tetragonal Sr<sub>2</sub>TeF<sub>2</sub>(001) surface (space group I4/mmm), from the bulk band edges; ML-r²SCAN+rVV10; ionization energy 6.29 eV
triclinic Ag<sub>2</sub>CaO<sub>2</sub>(10-1) surface (space group P-1), from the bulk band edges; ML-r²SCAN; ionization energy 4.47 eV
orthorhombic RePr<sub>3</sub>O<sub>7</sub>(041) surface (space group Cmcm), from the bulk band edges; ML-HSE06 (remark: 4f levels left out); ionization energy 4.76 eV
monoclinic MoO<sub>5</sub>V(010) surface (space group Cc), from the bulk band edges; ML-HSE06; ionization energy 7.45 eV
monoclinic La<sub>2</sub>Fe<sub>2</sub>O<sub>5</sub>(100) surface (space group P2<sub>1</sub>/m), from the bulk band edges; ML-HSE06; ionization energy 4.16 eV
rhombohedral Ti<sub>2</sub>Sr<sub>3</sub>O<sub>8</sub>(10-11) surface (space group R-3m), from the bulk band edges; ML-r²SCAN+U; ionization energy 4.56 eV
Fr3GaF6 (space group Fm-3m), (111) surface, from the bulk band edges; ML-HSE06; ionization energy 7.33 eV
monoclinic ScYS<sub>3</sub>(102) surface (space group P2<sub>1</sub>/m), from the bulk band edges; ML-HSE06; ionization energy 6.45 eV
BaNb2P2O11 (space group R-3m), (01-12) surface, from the bulk band edges; ML-HSE06; ionization energy 9.64 eV
monoclinic InF<sub>2</sub>(111) surface (space group C2/c), from the bulk band edges; ML-r²SCAN; ionization energy 5.27 eV
monoclinic Ge<sub>2</sub>P<sub>2</sub>S<sub>6</sub>(001) surface (space group P2<sub>1</sub>/c), from the bulk band edges; ML-HSE06; ionization energy 6.41 eV
tetragonal Rb<sub>3</sub>O<sub>3</sub>Br(100) surface (space group I4cm), from the bulk band edges; ML-HSE06; ionization energy 3.83 eV
BaAm2PtO5 (space group P4/mbm), (101) surface, from the bulk band edges; ML-HSE06; ionization energy 3.80 eV
Ta2Pt3S8 (space group Pbam), (010) surface, from the bulk band edges; ML-r²SCAN; ionization energy 5.78 eV
orthorhombic La<sub>2</sub>Tl<sub>2</sub>TeWO<sub>12</sub>(101) surface (space group Ibam), from the bulk band edges; ML-r²SCAN+U; ionization energy 6.70 eV
tetragonal Ta<sub>2</sub>Y<sub>3</sub>N<sub>5</sub>Se<sub>2</sub>(110) surface (space group I4/mmm), from the bulk band edges; ML-r²SCAN; ionization energy 5.13 eV